Machine-learning estimates, not calculations

* crystalline InGaZnO4, with Ga and Zn ordered in rows, K on Zn's site next to Y on Zn's site: ML-predicted HSE06 (remark: shallow levels aren't counted) location of ε(+2/+1) above the valence band edge 0.32 eV
* monoclinic HfO2, Re on Hf's site next to S on O's site: estimated HSE06 (remark: shallow levels aren't counted) thermodynamic +8/+7 level above the valence band 0.01 eV
* alpha-Al2O3 (space group R-3c), nearest-neighbor pair of a Sc_Al substitution and substitutional Re on the Al sublattice: ML-HSE06 (remark: shallow levels aren't counted) -1/-2 thermodynamic level (from VBM) 7.17 eV
* zircon, ZrSiO4, single C atom replacing O and an extra Fe atom between lattice sites on neighbouring sites: surrogate HSE06 (remark: shallow levels aren't counted) thermodynamic +6/+4 level above the valence band 1.49 eV
* wurtzite AlN, nearest-neighbor pair of zirconium substituting for aluminum and indium replacing an aluminum atom: ML-HSE06 (remark: shallow levels aren't counted) ε(+1/0) − E_V 4.49 eV
* sinoite (Si2N2O), Re substituting for Si beside Hf on the Si site: surrogate HSE06 (remark: shallow levels aren't counted) transition level above valence band (-1/-2) 6.09 eV
* cubic In2O3, F on the O sublattice adjacent to Ni at an interstitial site: ML-estimated HSE06 (remark: shallow levels aren't counted) +3/+2 level relative to the VBM 1.66 eV
* h-BN (space group P63/mmc), missing boron atom beside nickel on the boron site: ML-HSE06 (remark: shallow levels aren't counted) transition level for 0/-1 relative to the VBM 2.2 eV
* β-Ga2O3, Ta on Ga's site next to a vacancy of O: ML-HSE06 (remark: shallow levels aren't counted) +2/+1 level, VBM-referenced 3.05 eV
* 4H-SiC, As on the C sublattice paired with a single C interstitial at nearest-neighbour distance: surrogate HSE06 (remark: shallow levels aren't counted) (0/-1) level measured from the valence band maximum 2.32 eV
* anatase TiO2 (space group I41/amd), one Mn atom in place of a host Ti atom directly beside the Mo_Ti substitutional defect: estimated HSE06 (remark: shallow levels aren't counted) +5/+3 level, VBM-referenced 0.7 eV
* hexagonal GaN, I on N's site next to a vacancy of Ga: ML-estimated HSE06 (remark: shallow levels aren't counted) 0/-1 thermodynamic level (from VBM) 1.83 eV
* zinc-blende InP, complex of arsenic at a phosphorus site and potassium on the indium site: ML-HSE06 (remark: shallow levels aren't counted) ε(+1/0) above the valence band maximum 0.11 eV
* HfZrO4 (space group Pc), one I atom in place of a host O atom with an extra Co atom between lattice sites as its nearest neighbour, an ordered alloy: estimated HSE06 (remark: shallow levels aren't counted) ε(+3/+2) referenced to the valence band edge 2.47 eV
* rhombohedral LaAlO3, extra, interstitial Mn atom beside a Fe_i interstitial: ML-estimated HSE06 (remark: shallow levels aren't counted) thermodynamic charge transition level (+1/0) from the valence band 4.02 eV
* monoclinic ZrO2, nearest-neighbor pair of interstitial beryllium and tantalum at a zirconium site: estimated HSE06 (remark: shallow levels aren't counted) position of the -1/-2 level above the VBM 5.13 eV
* zinc-blende AlAs, K substituting for Al immediately neighbouring Sn on the Al sublattice: ML-predicted HSE06 (remark: shallow levels aren't counted) ε(0/-1) referenced to the valence band edge 0.8 eV
* diamond, complex of In substituting for C and N at a site normally held by C at nearest-neighbour separation: estimated HSE06 (remark: shallow levels aren't counted) +1/0 level relative to the VBM 0.41 eV
* hexagonal La2O3 (space group P-3m1), complex of C on the La sublattice and an extra Cu atom between lattice sites at nearest-neighbour separation: estimated HSE06 (remark: shallow levels aren't counted) +4/+3 level, VBM-referenced 0.48 eV
* germanium, Al-on-Ge substitution directly beside Zn occupying one Ge site: ML-predicted HSE06 (remark: shallow levels aren't counted) transition level above valence band (-2/-3) 0.52 eV
* In0.5Ga0.5As, with In and Ga in alternate (001) planes (the real alloy is mostly random), Sn_Ga-Fe_i complex: ML-HSE06 (remark: shallow levels aren't counted) +2/+1 level relative to the VBM 0.24 eV
* wurtzite ZnO, yttrium at a zinc site paired with a Ni_i interstitial: estimated HSE06 (remark: shallow levels aren't counted) ε(+2/+1) − E_V 1.67 eV
* α-quartz GeO2 (space group P3121), Y at a site normally held by Ge as a nearest neighbour of W on the Ge sublattice: estimated HSE06 (remark: shallow levels aren't counted) thermodynamic charge transition level (+1/0) from the valence band 3.6 eV
* zinc-blende GaAs, Ge_Ga-Cl_i pair: estimated HSE06 (remark: shallow levels aren't counted) thermodynamic charge transition level (+2/0) from the valence band 0.35 eV